A fitted model's guesses for possibly hypothetical materials (not first-principles results)

At the ML-r2SCAN meta-GGA level, Hf5Ti5S2N6 (P-4) shows an energy of formation of -1.7 eV/atom.
According to ML-r2SCAN+rVV10, Br4FrSc (No. 60) has a hole mass of 4 m_e.
According to ML-r2SCAN with HSE06 band edges, Si (100) covered by V3Pd (remark: this method failed a lab check) has an electron barrier of 0.5 eV.
According to ML-r2SCAN with HSE06 band edges, an As atom occupying a Se lattice site in Ga2Se3 (gallium sesquiselenide) (No. 141) (remark: further charges may be stable) has a transition level above valence band (+1/0) of 0.3 eV.
At the ML-r2SCAN+rVV10 level, P6/mmm La10Si8O3 (10-10) on top of Cmcm TiSi2 (021) (remark: this method failed a lab check) shows a work of separation of 2.2 J/m².
According to an ML model of a dielectric-dependent hybrid+SOC, Ba0.5Ca0.5HfO3/KTaO3 on KNb0.5Sb0.5O3(001) (remark: this method failed a lab check) has a hole barrier from the first layer into the second of -0.1 eV.
At the ML-r2SCAN+rVV10 with HSE06 band edges level, P21/c Ba2Bi2O5 (100) with a Pm-3m TmMg (111) overlayer (remark: this method failed a lab check; 4f levels left out) shows an electron barrier of 0.4 eV.
According to ML-r2SCAN with HSE06 band edges, Pm on Sc's site in Sc2O3 (Ia-3) (in the growth that favours it most) (remark: further charges may be stable) has a formation energy with Fermi level in mid gap of 0.8 eV.